crystal, symmetry, case, theory, remark, result
CaP, P-6m2, interstitial H, "an ML model of the study of a defect (r2SCAN+rVV10, against HSE06's band edges)", further charges may be stable, "defect formation energy E_f (EF at midgap, most favorable chemical potentials) 0.6 eV"
rhombohedral Cr3GaMn2S8, R-3m, -, ML-HSE06, -, ε∞ 7.2
rhombohedral Au6BaSi, R-3m, -, ML-r²SCAN, -, E_f -0.3 eV/atom
TiCu2B4, Immm, (110) surface, ML-r²SCAN, -, WF 4.8 eV
monoclinic Ga6InScN8, P21/c, -, ML-r2SCAN+rVV10, -, modulus of rigidity 86 GPa
cubic NaCl(100)/monoclinic Bi2Ti4O11(100) junction, -, -, ML-r2SCAN+rVV10, this method failed a lab check, work of separation (WoS) 0.3 J/m^2
Zr4Ni, I4/m, (100) surface, ML-r²SCAN, -, surface formation energy 1.7 J/m^2
tetragonal MgSb2O6(001) grown on cubic SrTe(100), -, -, ML-r2SCAN+rVV10 with HSE06 band edges, -, barrier height for holes going from the film to the substrate -2.3 eV
orthorhombic Pb2BaCs3F9(100) slab, Ima2, -, ML-r2SCAN+rVV10, -, surface formation energy 0.3 J/m^2
trigonal Fe7Ni3Ge28Ir7Pt21, P-3m1, -, ML-r²SCAN, -, bulk resistivity at room temperature 43 μΩ cm
cubic BaTe(100)/tetragonal In(110) junction, -, -, ML-r2SCAN+rVV10, this method failed a lab check, work of separation (WoS) 0.5 J/m^2
BaMg3(CO3)4, R32, O vacancy, ML-DD-RSH-CAM, further charges may be stable, trap level Et − Ev (0/-) 7.7 eV